Machine-learning estimates, not calculations

According to surrogate r2SCAN, As_O bound to a nearest-neighbour O vacancy with charge -1 in zircon, ZrSiO4 has a migration barrier of 3.92 eV.
At the ML-predicted HSE06 level, the first-neighbour pair formed by the Sn_Hf substitutional defect and one Mo atom in place of a host Hf atom in HfO2 in Pca21 (remark: shallow levels aren't counted) shows a transition level above valence band (+1/0) of 3.25 eV.
According to ML-estimated r2SCAN, S migration by the interstitial mechanism in YF3 in Pnma (orthorhombic, charge 0) has a migration barrier of 0.55 eV.
According to ML-estimated HSE06, a Re_Al substitution next to a Cl_i interstitial in α-Al2O3 in R-3c (remark: shallow levels aren't counted) has a ε(+1/0) above the valence band maximum of 3.98 eV.
According to estimated r2SCAN, S_Ti with a neighbouring V_Ti in TiN (rock-salt) has a migration enthalpy of 3.86 eV.
At the ML-HSE06 level, interstitial potassium beside a beryllium atom occupying a silicon site in zinc-blende SiGe (an ordered alloy) shows a binding energy associated with Be_Si(-2) + K_i(+1) → Be_Si–K_i(-1) of 0.85 eV.
At the surrogate HSE06 level, Cl on Si's site next to interstitial H in silicon shows a binding energy (positive if they attract) (Cl_Si(0) + H_i(+1) → Cl_Si–H_i(+1)) of 2.28 eV.
At the ML-estimated HSE06 level, substitutional Sn on the La site as a nearest neighbour of the F-on-O substitution in rhombohedral LaAlO3 in R-3c shows a pair binding energy for a Fermi level at the valence band's top of 0.05 eV.
According to ML-HSE06, the Lu_Y-F_i complex in C-type Y2O3 has a binding energy evaluated at mid-gap of 0.07 eV.
At the ML-HSE06 level, the K_Si-Sn_Si complex in beta-Si3N4 shows a binding energy evaluated at mid-gap of 0.08 eV.
At the ML-predicted HSE06 level, the Te_O-Zn_In pair in bixbyite In2O3 shows an energy released by the reaction Te_O(0) + Zn_In(-1) → Te_O–Zn_In(-1) of 0.81 eV.
At the ML-estimated HSE06 level, the Ge_Ga-P_Ga pair in CuAu-type InGaAs2 (an ordered alloy) shows a neutral binding energy of 0.08 eV.
According to ML-predicted r2SCAN, H_Zr with a neighbouring V_Zr in ZrN in Fm-3m (rock-salt) has an activation energy for migration of 2.23 eV.
According to ML-predicted HSE06, an empty O lattice site in the first coordination shell of Y at a site normally held by Ga in β-Ga2O3 in C2/m has a binding energy, neutral complex from neutral partners of -0.02 eV.
According to estimated HSE06, a C atom at an interstitial site paired with a Li interstitial in h-BN in P63/mmc has a binding energy (positive if they attract) (C_i(-2) + Li_i(+1) → C_i–Li_i(-1)) of 4.28 eV.
At the ML-estimated r2SCAN level, Ru(i), q = +1 in Cu2O (cuprite) shows a migration barrier of 0.94 eV.